Values estimated by a neural network (not first-principles results).

ML-r2SCAN+rVV10 with HSE06 band edges gives P4/nmm NdOCl(001) on P2/c Lu2WO6(100) (remark: 4f levels left out) a valence band offset ΔE_v (positive if lower in Lu₂WO₆) of 0.33 eV.
ML-r2SCAN+rVV10 with HSE06 band edges gives the Cu₂O(110)/SrTiO₃(100) interface a valence band offset ΔE_v (positive if lower in SrTiO₃) of 1.96 eV.
ML-r2SCAN+rVV10 with HSE06 band edges predicts that the RbTmS₂(0001)/Ac₂O₃(0001) interface, fit 2 (remark: 4f levels left out) has a valence band offset ΔE_v (positive if lower in Ac₂O₃) of 3.66 eV.
ML-r2SCAN+rVV10 with HSE06 band edges gives the TlAgTe(100)/SrZn₂P₂(0001) interface a valence band offset ΔE_v (positive if lower in SrZn₂P₂) of -0.09 eV.
ML-r2SCAN+rVV10 with HSE06 band edges predicts that R-3m MgAl2Se4(0001) on Fm-3m Li2S(111), fit 2 has a valence band offset ΔE_v (positive if lower in Li₂S) of -0.26 eV.
ML-r2SCAN+rVV10 with HSE06 band edges predicts that Pnma SrSnO3(001) on I-42d CuGaS2(110) has a valence band offset ΔE_v (positive if lower in CuGaS₂) of -2.60 eV.
ML-r2SCAN+rVV10 with HSE06 band edges gives Immm LiC(011) on Fd-3m MgAl2O4(100) a valence band offset ΔE_v (positive if lower in MgAl₂O₄) of 1.20 eV.
ML-r2SCAN+rVV10 with HSE06 band edges predicts that the Rb₂S₃(110)/TlInTe₂(110) interface has a valence band offset ΔE_v (positive if lower in TlInTe₂) of -0.53 eV.
ML-r2SCAN+rVV10 with HSE06 band edges gives the KMgF₃(110)/rhombohedral Al₂O₃(011̄2) interface a valence band offset ΔE_v (positive if lower in Al₂O₃) of -2.97 eV.
ML-r2SCAN+rVV10 with HSE06 band edges predicts that the LaN(100)/BiGaO₃(001) interface has a valence band offset ΔE_v (positive if lower in BiGaO₃) of 1.82 eV.
ML-r2SCAN+rVV10 with HSE06 band edges predicts that the Ca₂ZnN₂(001)/Ca₄Sb₂O(001) interface has a valence band offset ΔE_v (positive if lower in Ca₄Sb₂O) of -0.70 eV.
ML-r2SCAN+rVV10 with HSE06 band edges gives the CrSi₂(101̄0)/Ca₂Al₂O₅(110) interface a valence band offset ΔE_v (positive if lower in Ca₂Al₂O₅) of 2.78 eV.